Estimates for ideal, clean interfaces

Compound & Method & Separation work [J/m^2] \\
\hline
Ta₃N₅(001) [Cmcm] with an Er₂O₂Se(011̄1) [P3̄m1] overlayer & ML-estimated r²SCAN+rVV10 & 1.3 \\
NbTe₂(101̄) [C2/m] with a TbMg(100) [Pm3̄m] overlayer & ML-estimated r²SCAN+rVV10 & 2.1 \\